formula	method	remark	interfacial work of separation [J m⁻²]
Al3Sc (111)–MgO (001) interface	ML-r2SCAN+rVV10	this method failed a lab check	0.63
Co(0001) on LiGaO2(100) (β-NaFeO2 structure)	ML-r2SCAN+rVV10	this method failed a lab check	1.96
Li (110)–α-silicon nitride-type Si3N4 (10−10) interface	ML-r2SCAN+rVV10	this method failed a lab check	2.59
Bi (0001)–ZrSi2 (001) interface	ML-r2SCAN+rVV10	this method failed a lab check	0.77